Predictions of a model fitted to DFT for possibly hypothetical materials (not simulated directly).

Calculations on Cu6AlTa24Se49 (space group C2/m) with ML-r2SCAN+D4 yield a predicted band gap of 0.00 eV. Calculations on Al$_{0.66}$Si$_{0.24}$Ti$_{0.1}$O$_{1.67}$ glass with ML-r2SCAN+rVV10 (remark: a learned potential made the glass) yield a formation energy of -3.14 eV/atom.